Estimates for ideal, clean interfaces

ML-predicted r²SCAN+rVV10 gives W(110) on TaB(111) (CrB structure) (remark: this method has passed no lab check, and failed one on pairs that react) a W_sep of 5.32 J m-2.